A fitted model's guesses for possibly hypothetical materials:

[ML-r²SCAN+rVV10 with HSE06 band edges] NaF(001) (rock salt structure) with a NiAl(110) overlayer: electron barrier = 3.32 eV
[ML-r²SCAN+rVV10 with HSE06 band edges] ZnWO4(010) (wolframite structure) with a Hf(0001) overlayer: electron barrier = 0.42 eV
[ML-r²SCAN+rVV10 with HSE06 band edges] YTaO4(−111) (M′-fergusonite structure) with a La(111) overlayer: electron barrier = 1.05 eV
[ML-r²SCAN+rVV10 with HSE06 band edges] YAlO3(100) (orthorhombic perovskite structure) with a Rh(111) overlayer: electron barrier = 3.70 eV